Estimated by a model fitted to DFT

When Cmc21 K2Se3(010) on Pca21 CoAsS(100) is calculated with ML-predicted r²SCAN+rVV10, the work of separation is 0.9 J/m².
We ran ML-predicted r²SCAN+rVV10 on AgInSe₂ (101) [I4̄2d] with a SrGa₂Te₄ (010) [Cccm] overlayer and found that its work of separation is 0.4 J/m².
We ran ML-predicted r²SCAN+rVV10 on the TiAl (101)–V-ended V₃Si (001) (A15 structure) interface (remark: this method has passed no lab check, and failed one on pairs that react) and found that its work of separation is 3.8 J/m².
We ran ML-predicted r²SCAN+rVV10 on AgScSe₂ (101̄0) [P3̄m1] with a MnAl (001) [P4/mmm] overlayer (remark: this method failed a lab check: work of separation) and found that its work of separation is 1.8 J/m².
When CuBS₂ (101) [I4̄2d] with a PdHg (111) [P4/mmm] overlayer is calculated with ML-predicted r²SCAN+rVV10 (remark: this method failed a lab check: work of separation), the work of separation is 1.6 J/m².
When the Cu₃Au (111)–MgGa₂O₄ (001) (spinel structure) interface is calculated with ML-predicted r²SCAN+rVV10 (remark: this method failed a lab check: a work of adhesion's change between two substrates), the work of separation is 0.8 J/m².
When TiPtGe (110) [F4̄3m] with a Xe (100) [Fm3̄m] overlayer is calculated with ML-predicted r²SCAN+rVV10, the work of separation is 0.3 J/m².
When P63/mmc Ru(0001) on Pm-3m Cu3Au(111) is calculated with ML-predicted r²SCAN+rVV10, the work of separation is 4.1 J/m².
We ran ML-predicted r²SCAN+rVV10 on YCuS₂ (001) [Pnma] with a ScPt (111) [Pm3̄m] overlayer (remark: this method failed a lab check: work of separation) and found that its work of separation is 1.2 J/m².
We ran ML-predicted r²SCAN+rVV10 on Mg₂Ge (110) [Fm3̄m] with a Th (111) [Fm3̄m] overlayer (remark: this method failed a lab check: work of separation) and found that its work of separation is 1.7 J/m².
We ran ML-predicted r²SCAN+rVV10 on Cmcm TaB(010) on Pmn21 Cu2CdSiS4(110) (remark: this method failed a lab check: work of separation) and found that its work of separation is 2.5 J/m².
We ran ML-predicted r²SCAN+rVV10 on HoHg (110) [Pm3̄m] with a Nb₃Ge (110) [Pm3̄n] overlayer and found that its work of separation is 3.1 J/m².
When TiPtGe (100) [F4̄3m] with a ZrTe (101̄0) [P6̄m2] overlayer is calculated with ML-predicted r²SCAN+rVV10 (remark: this method failed a lab check: work of separation), the work of separation is 1.2 J/m².
We ran ML-predicted r²SCAN+rVV10 on P42/mnm CrO2(100) on C2/m TaSb2(001) and found that its work of separation is 3 J/m².
We ran ML-predicted r²SCAN+rVV10 on K₂SnCl₆ (100) [Fm3̄m] with a PdCu₃ (100) [Pm3̄m] overlayer (remark: this method failed a lab check: work of separation) and found that its work of separation is 0.4 J/m².
When W (100) [Im3̄m] with an Ir₂P (100) [Fm3̄m] overlayer is calculated with ML-predicted r²SCAN+rVV10, the work of separation is 6.3 J/m².